Estimates from a network trained on simulations for known or invented materials (not calculations).

Crystal & Functional & Remark & Valence band offset (first layer relative to the second layer) [eV] \\
\hline
interface of La₀.₅Y₀.₅Al₀.₅In₀.₅O₃ with YGa₀.₇₅Lu₀.₂₅O₃, coherently strained to (001)-oriented SrTiO₃ & an ML model of a dielectric-dependent hybrid + SOC & this method failed a lab check & -0.2 \\
interface of yttrium scandate with strontium germanate, coherently strained to (001)-oriented LaScO₃ & an ML model of a dielectric-dependent hybrid + SOC & this method failed a lab check & -0.1 \\
interface of β-AlIn₀.₅Ga₀.₅O₃ with β-Al₁.₅In₀.₅O₃, coherently strained to (001)-oriented β-Al₁.₅In₀.₂₅Ga₀.₂₅O₃ & an ML model of a dielectric-dependent hybrid + SOC & this method failed a lab check & 0.3 \\
Sr0.5Ca0.5ZrO3/BaTiO3 on PbZrO3(001) & an ML model of a dielectric-dependent hybrid + SOC & this method failed a lab check & -0.9 \\
interface of Ca₀.₅Pb₀.₅SnO₃ with strontium stannate, coherently strained to (001)-oriented CaHf₀.₅Sn₀.₅O₃ & an ML model of a dielectric-dependent hybrid + SOC & this method failed a lab check & 1.5 \\
interface of K₀.₅Ag₀.₅TaO₃ with barium titanate, coherently strained to (001)-oriented BiScO₃ & an ML model of a dielectric-dependent hybrid + SOC & this method failed a lab check & -0.1 \\
interface of β-Al₁.₅In₀.₅O₃ with β-ScBiO₃, coherently strained to (−201)-oriented β-Ga₂O₃ & an ML model of a dielectric-dependent hybrid + SOC & this method failed a lab check & -1.3 \\
interface of PbHf₀.₂₅Sn₀.₇₅O₃ with Ba₀.₅Pb₀.₅HfO₃, coherently strained to (001)-oriented PbHf₀.₇₅Sn₀.₂₅O₃ & an ML model of a dielectric-dependent hybrid + SOC & this method failed a lab check & 0.1 \\
interface of β-Al₁.₅In₀.₅O₃ with β-Al₀.₅In₀.₂₅Ga₁.₂₅O₃, coherently strained to (010)-oriented β-Ga₂O₃ & an ML model of a dielectric-dependent hybrid + SOC & this method failed a lab check & -0.3 \\
interface of PbSn₀.₅Ti₀.₅O₃ with Ba₀.₅Pb₀.₅ZrO₃, coherently strained to (001)-oriented BaTiO₃ & an ML model of a dielectric-dependent hybrid + SOC & this method failed a lab check & 0.1 \\
interface of AgTa₀.₂₅Nb₀.₇₅O₃ with strontium stannate, coherently strained to (001)-oriented BaSnO₃ & an ML model of a dielectric-dependent hybrid + SOC & this method failed a lab check & 1.2 \\
interface of BiGaO₃ with SrZr₀.₂₅Hf₀.₇₅O₃, coherently strained to (001)-oriented Ba₀.₅Sr₀.₅TiO₃ & an ML model of a dielectric-dependent hybrid + SOC & this method failed a lab check & 1.3 \\
interface of LaAl₀.₇₅Lu₀.₂₅O₃ with Sr₀.₅Pb₀.₅HfO₃, coherently strained to (001)-oriented SrTiO₃ & an ML model of a dielectric-dependent hybrid + SOC & this method failed a lab check & -0.6 \\
β-Al0.5Ga1.5O3/β-Al1.25Ga0.75O3 on β-AlIn0.25Ga0.75O3(−201) & an ML model of a dielectric-dependent hybrid + SOC & this method failed a lab check & 0.3 \\
interface of K₀.₅Ag₀.₅NbO₃ with KTa₀.₅Sb₀.₅O₃, coherently strained to (001)-oriented Ba₀.₅Pb₀.₅TiO₃ & an ML model of a dielectric-dependent hybrid + SOC & this method failed a lab check & 0.9 \\
SrZr0.25Ti0.75O3/KTa0.25Nb0.75O3 on K0.5Ag0.5NbO3(001) & an ML model of a dielectric-dependent hybrid + SOC & this method failed a lab check & 0.0 \\
interface of β-Al₀.₇₅Ga₁.₂₅O₃ with β-AlIn₀.₅Ga₀.₅O₃, coherently strained to (−201)-oriented β-Al₁.₅Ga₀.₅O₃ & an ML model of a dielectric-dependent hybrid + SOC & this method failed a lab check & -0.5 \\
interface of β-Al₀.₇₅Ga₁.₂₅O₃ with β-Al₁.₅In₀.₅O₃, coherently strained to (001)-oriented β-AlGaO₃ & an ML model of a dielectric-dependent hybrid + SOC & this method failed a lab check & 0.1 \\
Sr0.5Ca0.5Zr0.75Hf0.25O3/CaSnO3 on PrScO3(001) & an ML model of a dielectric-dependent hybrid + SOC & this method failed a lab check & 0.2 \\
interface of K₀.₅Ag₀.₅NbO₃ with KTa₀.₅Nb₀.₅O₃, coherently strained to (001)-oriented YInO₃ & an ML model of a dielectric-dependent hybrid + SOC & this method failed a lab check & 0.3 \\
β-Al0.5In0.25Ga1.25O3/β-Al1.25Ga0.75O3 on β-Ga2O3(−201) & an ML model of a dielectric-dependent hybrid + SOC & this method failed a lab check & 0.4 \\
interface of β-Al₁.₅In₀.₂₅Ga₀.₂₅O₃ with β-Al₁.₂₅In₀.₅Ga₀.₂₅O₃, coherently strained to (−201)-oriented β-Al₀.₅Ga₁.₅O₃ & an ML model of a dielectric-dependent hybrid + SOC & this method failed a lab check & -0.3 \\
interface of SrHf₀.₇₅Ti₀.₂₅O₃ with Ba₀.₅Ca₀.₅Hf₀.₇₅Ti₀.₂₅O₃, coherently strained to (001)-oriented BaSn₀.₅Ti₀.₅O₃ & an ML model of a dielectric-dependent hybrid + SOC & this method failed a lab check & 0.0 \\
β-Al1.25Ga0.75O3/β-Al0.5In0.25Ga1.25O3 on β-Ga2O3(−201) & an ML model of a dielectric-dependent hybrid + SOC & this method failed a lab check & -0.4 \\
β-Al0.25In0.5Ga1.25O3/β-AlIn0.25Ga0.75O3 on β-AlIn0.25Ga0.75O3(−201) & an ML model of a dielectric-dependent hybrid + SOC & this method failed a lab check & 0.4 \\
interface of BaHf₀.₂₅Sn₀.₇₅O₃ with Ba₀.₅Sr₀.₅TiO₃, coherently strained to (001)-oriented BaHf₀.₂₅Sn₀.₇₅O₃ & an ML model of a dielectric-dependent hybrid + SOC & this method failed a lab check & -0.9 \\
Sr0.5Pb0.5SnO3/PbSn0.5Ti0.5O3 on KTaO3(001) & an ML model of a dielectric-dependent hybrid + SOC & this method failed a lab check & -0.3 \\
LaAlO3/CaGeO3 on PbSnO3(001) & an ML model of a dielectric-dependent hybrid + SOC & this method failed a lab check & 0.2 \\
interface of β-Al₁.₂₅In₀.₅Ga₀.₂₅O₃ with β-AlInO₃, coherently strained to (−201)-oriented β-Al₀.₇₅In₀.₅Ga₀.₇₅O₃ & an ML model of a dielectric-dependent hybrid + SOC & this method failed a lab check & -0.2 \\
interface of β-Al₁.₅Ga₀.₅O₃ with β-Ga₂O₃, coherently strained to (−201)-oriented β-Al₀.₂₅Ga₁.₇₅O₃ & an ML model of a dielectric-dependent hybrid + SOC & this method failed a lab check & -0.4 \\
interface of β-Ga₂O₃ with β-Al₁.₂₅In₀.₅Ga₀.₂₅O₃, coherently strained to (010)-oriented β-Al₀.₇₅Ga₁.₂₅O₃ & an ML model of a dielectric-dependent hybrid + SOC & this method failed a lab check & 0.1 \\
BiGdO3/K0.5Na0.5TaO3 on Ba0.5Pb0.5Zr0.5Ge0.5O3(001) & an ML model of a dielectric-dependent hybrid + SOC & this method failed a lab check & 0.8 \\